ZnGaAsS (space group R3m)
functional: ML-DD-RSH-CAM with spin-orbit coupling
predicted energy band gap: 2.07 eV

amorphous Zr0.9Ba0.1O2.05 on an AlGaAs2 substrate
functional: ML-r²SCAN with hybrid band edges
remark: a learned potential made the glass; this method failed a lab check
conduction band offset (Zr0.9Ba0.1O2.05 relative to AlGaAs2): 0.91 eV

H28C26N5ClO3 (space group P-1)
functional: ML-r²SCAN+rVV10
formation energy: -0.11 eV atom⁻¹

CaF2 (space group Fm-3m), S on F's site
functional: ML-PBE0
remark: further charges may be stable
(0/−1) acceptor level above the valence band: 5.70 eV

Ba4SbAsO (space group I4mm)
functional: ML-hybrid DFT (HSE06)
optical dielectric constant: 7.36

YRh5/AlSb(110) interface
functional: ML-DFT (r2SCAN)
interface energy E_int: -1.23 J/m2

Bi(0001) on a ZnF2(100) substrate
functional: ML-r²SCAN+rVV10 with HSE06 band edges
φBn: 0.47 eV

B1 aluminium nitride, Ge replacing N, optimal growth conditions for forming the defect
functional: ML-r²SCAN with HSE06 band edges
remark: further charges may be stable
defect formation energy at mid-gap: 8.08 eV

ZnAs2 (space group P43212), C on As's site
functional: ML-hybrid DFT (HSE06)
remark: further charges may be stable
(+1/0) donor level above the valence band: 0.18 eV

ScZrCSe (space group P-3m1)
functional: ML-DFT (r2SCAN)
formation energy: -1.37 eV atom⁻¹

Mg16Zn2Pt3O (space group Immm)
functional: ML-DFT (r2SCAN)
Drude plasma frequency: 4.58 eV

La5SnBi4 (space group I4/m)
functional: ML-r²SCAN+rVV10
Drude plasma frequency: 2.44 eV

intermetallic Ba2Ca4Al (space group I4/mmm)
functional: ML-DFT (r2SCAN)
Drude plasma frequency: 1.74 eV

junction between In0.0625Al0.125Ga0.8125As0.3125P0.6875 and GaAsP (P content 68.75%), pseudomorphic on GaAs(001)
functional: ML-HSE06 with spin–orbit coupling
remark: this method failed a lab check
ΔEv (In0.0625Al0.125Ga0.8125As0.3125P0.6875 relative to GaAs0.3125P0.6875): -0.09 eV

HfFe3Al2 (space group P1)
functional: ML-hybrid DFT (HSE06)
predicted energy band gap: 0.00 eV

CsAg2AsSe3S (space group Ama2)
functional: ML-DFT (r2SCAN)
predicted energy band gap: 0.86 eV

CuGe2BP4 (space group I-4), H in an interstitial position
functional: an ML model of the study of a defect (r²SCAN+rVV10, against HSE06's band edges)
remark: further charges may be stable
defect formation enthalpy at mid-gap EF under the growth conditions most favourable to the defect: 1.91 eV

magnesium zinc sulfide Mg4ZnS5 (space group I-4), calculated at 300 K
functional: ML-DFT (r2SCAN)
kL (no isotope scattering): 16.7 W/m·K

bilayer GeI2
functional: ML-r²SCAN+rVV10
remark: this method failed a lab check
ideal work of separation: 0.202 J/m2

lutetium indium aluminum phosphide LuIn7Al24P32 (space group Pmn21), P antisite on the Lu site, optimal growth conditions for forming the defect
functional: ML-r²SCAN with HSE06 band edges
remark: further charges may be stable
defect formation energy at mid-gap: 1.71 eV

ScC6Zr3N12 (space group P2/m), (310) surface
functional: ML-DFT (LDA)
surface energy σ: 0.62 J/m2

PdSn3 on diamond(001)
functional: ML-DFT (r2SCAN)
interface energy E_int: 4.21 J/m2

strontium iridium oxide Sr3IrO5 (space group Pnnm)
functional: ML-r²SCAN+rVV10
effective mass of electrons: 7.2 m_e

Ta with Be in solid solution (600 K)
functional: ML-DFT (r2SCAN)
ΔG_seg (bulk → GB): -1.79 eV

amorphous Ti52Ta29Al19 oxide
functional: ML-r²SCAN with HSE06's shift
remark: a learned potential made the glass; this method failed a lab check
predicted optical gap E_opt from Tauc extrapolation: 4.21 eV

magnesium bismuth silver fluoride Mg2BiAgF8 (space group Fmmm)
functional: ML-DFT (r2SCAN)
average lattice thermal conductivity κL at room temperature without isotope scattering (Boltzmann transport equation, r2SCAN): 2.08 W/m·K

Ni2SnP (space group P4/m)
functional: ML-DFT (r2SCAN)
Drude plasma frequency: 4.36 eV

BaBi2S4 (space group C2/c), neutral Bi vacancy, Bi-rich
functional: ML-r²SCAN+rVV10
defect formation energy: 3.02 eV

copper mercury titanium selenide Cu2HgTiSe4 (space group I-42m)
functional: ML-DFT (r2SCAN)
hole effective mass: 1.01 m_e

NaAl2BiO5 (space group Cmcm)
functional: ML-DFT (r2SCAN)
average lattice thermal conductivity κL at room temperature without isotope scattering (Boltzmann transport equation, r2SCAN): 4.2 W/m·K

junction between PbSnS3 and Ba0.5Sr0.5Sn0.75Ge0.25O3, pseudomorphic on La0.5Bi0.5ScO3(001)
functional: an ML model of a dielectric-dependent hybrid with spin–orbit coupling
remark: this method failed a lab check
ΔEc (Ba0.5Sr0.5Sn0.75Ge0.25O3 relative to PbSnS3): -0.25 eV

strontium zinc rhodium oxide Sr2ZnRhO6 (space group P21/c)
functional: ML-DFT (r2SCAN)
effective mass of electrons: 2.01 m_e